These calculated values have been blurred a little, so none is exact

formula, symmetry, system, method, result
β-Ga2O3, -, Be substituting for Ga next to a single O vacancy, approximate HSE06, energy of the +1/-1 transition below the conduction band bottom 0.47 eV
CuAu-I ordered InGaAs2, -, "Si on In's site next to interstitial H, an ordered alloy", approximate HSE06, reaction energy gain for Si_In(+1) + H_i(+1) + 2 e⁻ → Si_In–H_i(0) 0.48 eV
MgO, Fm-3m, nearest-neighbor pair of titanium substituting for magnesium and scandium in place of one magnesium atom, approximate HSE06, "complex binding energy, Sc_Mg(0) + Ti_Mg(0) → Sc_Mg–Ti_Mg(0) 0.33 eV"
bixbyite Y2O3, -, Zr-on-Y substitution and the Hf-on-Y substitution on neighbouring sites, approximate HSE06, binding energy with the Fermi level at mid-gap -0.31 eV